crystal & space group & case & theory & result \\
\hline
orthorhombic Ga₃CoY₂ & Pmm2, No. 25 & - & ML-r²SCAN & shear modulus 51 GPa \\
orthorhombic DyAsTe & Pnma, No. 62 & (001) face & ML-r²SCAN & surface energy 0.71 J m⁻² \\
Cs2CaNiCl6 & P2/c & - & ML-r2SCAN+U+rVV10 & formation energy per atom -2.11 eV/atom \\
rhombohedral ScLa₆Te₈ & R-3, No. 148 & - & ML-HSE & predicted band-gap energy 0.00 eV \\